According to ML-r2SCAN+U, Pb₃TiO₄ (space group Pmc2₁) has a vibrational free energy F_vib at T = 100 K of 40.0 meV atom⁻¹.

At the ML-r²SCAN level, YInS₃ (space group Pnma) shows a vibrational free energy F_vib at T = 100 K of 30.9 meV atom⁻¹.

According to ML-r2SCAN+U, NiW₂O₆ (space group C2/m) has a vibrational free energy F_vib at T = 100 K of 69.3 meV atom⁻¹.

According to ML-r²SCAN, YCo₂C₂ (space group I4/mmm) has a vibrational free energy F_vib at T = 100 K of 66.4 meV atom⁻¹.

According to ML-r2SCAN+U, Mo₂(SO₄)₃ (space group R3̄) has a vibrational free energy F_vib at T = 100 K of 92.6 meV atom⁻¹.

According to ML-r²SCAN, ZnTiAs₂O₆ (space group Cm) has a vibrational free energy F_vib at T = 100 K of 63.7 meV atom⁻¹.

According to ML-r²SCAN, Ba₂Sc₂(Sb₂O₅)(SbO₃)₂ (space group C2/c) has a vibrational free energy F_vib at T = 100 K of 52.3 meV atom⁻¹.

At the ML-r²SCAN level, YNi₇O₁₂ (space group Im3̄) shows a vibrational free energy F_vib at T = 100 K of 68.3 meV atom⁻¹.